GaP(100) [F-43m] on a BaTi₂O₅(10-1) [C2] substrate / ML-r2SCAN+rVV10 with HSE06 band edges / valence offset (film less substrate): 2.52 eV